ML-r²SCAN gives Hf2Pd (space group I4/mmm) a bulk resistivity at room temperature of 16.8 uOhm cm.

ML-r2SCAN+rVV10 gives Ba6RuIn2 (space group Fm-3m) a formation enthalpy of -0.20 eV/atom.

ML-HSE06 + SOC gives the junction between GaAs0.25Sb0.75 and In0.75Ga0.25Sb, (001) orientation, at the in-plane lattice constant of GaSb (remark: this method failed a lab check) a ΔE_c (second layer relative to the first layer) of 0.11 eV.

ML-r²SCAN gives Hf3RhSi3 (space group C2/m) a B_0 of 177 GPa.

ML-r2SCAN with hybrid band edges predicts that amorphous Sc1O0.6N0.6 on InAs (remark: a learned potential made the glass; this method failed a lab check) has a ΔE_c (insulator relative to the semiconductor) of 2.25 eV.

ML-r²SCAN gives NaO14Pu2Ra4Zn2 (space group P-1) a direction-averaged phonon thermal conductivity of the isotopically pure crystal at 300 K from the Boltzmann transport equation with r2SCAN of 1.47 W/mK.

ML-r2SCAN+rVV10 gives the TiS3 monolayer/AuIn2 (111) interface an unrelaxed W_sep of 0.55 J m⁻².

ML-r2SCAN+rVV10 gives amorphous In45W23Ga19Zn13 oxide (remark: a learned potential made the glass) a dens. of 6.49 g/cm^3.